Calculated results with some random noise added

We ran approximate HSE06 on substitutional Ga on the Si site in the first coordination shell of a single Mg atom replacing Si in α-quartz SiO2 (P3221) (remark: the host may rearrange around Mg_Si(0)) and found that its reaction energy gain for Ga_Si(0) + Mg_Si(0) → Ga_Si–Mg_Si(0) is 2.57 eV. When As on the C sublattice with Be occupying one C site as its nearest neighbour in diamond is calculated with approximate HSE06, the pair binding energy (As_C(+1) + Be_C(0) → As_C–Be_C(+1)) is 2.61 eV. We ran approximate HSE06 on a missing yttrium atom beside hafnium replacing an yttrium atom in bixbyite Y2O3 (remark: the host may rearrange around Hf_Y–v_Y(+2); the host may rearrange around v_Y(+1)) and found that its reaction energy gain for Hf_Y(+1) + v_Y(+1) → Hf_Y–v_Y(+2) is 0.24 eV. When one Y atom in place of a host Hf atom adjacent to Zr at a site normally held by Hf in monoclinic HfO2 (P21/c) is calculated with approximate HSE06 (remark: the host may rearrange around Y_Hf(+1)), the binding energy (positive if they attract) (Y_Hf(+1) + Zr_Hf(0) → Y_Hf–Zr_Hf(+1)) is 0.09 eV. We ran approximate HSE06 on the Hf_In substitutional defect immediately neighbouring the Zn vacancy in InGaZnO4 (P2/m) (an ordered alloy) (remark: the host may rearrange around Hf_In–v_Zn(+1); the host may rearrange around v_Zn(0)) and found that its binding energy for Hf_In(+1) + v_Zn(0) → Hf_In–v_Zn(+1) is 0.37 eV. We ran approximate HSE06 on the F_O substitutional defect immediately neighbouring one N atom in place of a host O atom in HfZrO4 (Pc) (an ordered alloy) (remark: the host may rearrange around F_O–N_O(+6); F_O–N_O(+6) may not be converged; the host may rearrange around N_O(+7); N_O(+7) may not be converged) and found that its binding energy when E_F lies at the host's own trapped hole's level is -0.97 eV. We ran approximate HSE06 on As substituting for Ga paired with an interstitial H atom at nearest-neighbour distance in zinc-blende GaAs (F-43m) and found that its complex binding energy with E_F at the valence band's top is -0.03 eV. We ran approximate HSE06 on the first-neighbour pair formed by Zr occupying one Al site and Ge at a site normally held by Al in 2H-AlN and found that its binding energy in the neutral charge state is 1.41 eV. We ran approximate HSE06 on substitutional S on the N sublattice next to interstitial N in wurtzite GaN and found that its complex binding energy with E_F at the conduction band's bottom is 0.72 eV. When Ag on Zn's site next to interstitial H in cubic ZnS is calculated with approximate HSE06, the binding energy (positive if they attract) (Ag_Zn(0) + H_i(+1) → Ag_Zn–H_i(+1)) is 0.74 eV. When B on the C site next to P replacing a C atom in 4H-SiC is calculated with approximate HSE06, the stabilization energy of the pair in B_C(0) + P_C(+1) → B_C–P_C(+1) is 0.33 eV. When Ca on Ga's site next to N on O's site in β-Ga2O3 (C2/m) is calculated with approximate HSE06, the pair binding energy at total charge +3 is 1.46 eV. When Al on Zr's site next to Ga on Zr's site in monoclinic ZrO2 is calculated with approximate HSE06 (remark: the host may rearrange around Al_Zr–Ga_Zr(+2); the host may rearrange around Al_Zr(+1); the host may rearrange around Ga_Zr(+1)), the binding energy of the +2 complex is 1.72 eV. We ran approximate HSE06 on the 1NN complex of the Te-on-Sb substitution with Be on the Ga sublattice in zinc-blende GaSb (F-43m) and found that its energy lowering upon pairing, Be_Ga(-1) + Te_Sb(+1) → Be_Ga–Te_Sb(0) is 0.27 eV. We ran approximate HSE06 on a complex of a C_B substitution and an O_N substitution in BN (F-43m) and found that its binding energy (Fermi level at the valence band's top) is -1.61 eV. We ran approximate HSE06 on the Al_Ge substitutional defect immediately neighbouring one Al atom in place of a host Ge atom in quartz-type GeO2 and found that its binding energy with the Fermi level at mid-gap is -1.11 eV. We ran approximate HSE06 on a complex of Li at an interstitial site and Zn at a site normally held by Si at nearest-neighbour separation in diamond cubic Si (Fd-3m) and found that its complex binding energy, Zn_Si(-2) + Li_i(+1) → Zn_Si–Li_i(-1) is 1.14 eV. We ran approximate HSE06 on a complex of C on the Al site and Ge replacing an Al atom in α-Al2O3 (remark: C_Al–Ge_Al(-2) has rearranged away from the named sites; the host may rearrange around C_Al–Ge_Al(-2)) and found that its pair binding energy at total charge -2 is 1.62 eV. We ran approximate HSE06 on Mg at an In site next to Zr substituting for In in bixbyite In2O3 and found that its Fermi-level-dependent binding energy at mid-gap is 0.88 eV. When the V_O defect as a nearest neighbour of interstitial H in bixbyite Sc2O3 is calculated with approximate HSE06 (remark: the atom fills the vacancy), the binding energy with pair and constituents neutral is 3.25 eV. When a single Si atom replacing La paired with the O interstitial at nearest-neighbour distance in hexagonal La2O3 is calculated with approximate HSE06 (remark: the host may rearrange around Si_La–O_i(-3)), the association energy for Si_La(-1) + O_i(-2) → Si_La–O_i(-3) is 0.35 eV. When Mg on Si's site next to interstitial H in beta-Si3N4 (P63/m) is calculated with approximate HSE06, the fixed-charge binding energy for Mg_Si(-2) + H_i(-1) → Mg_Si–H_i(-3) is -0.73 eV. When In occupying one Ge site next to the Sn_Ge substitutional defect in germanium is calculated with approximate HSE06, the binding energy (Fermi level at mid-gap) is 0.02 eV. When N on P's site next to Zn on Ga's site in zinc-blende GaP (F-43m) is calculated with approximate HSE06, the binding energy (Fermi level at the valence band's top) is 0.17 eV.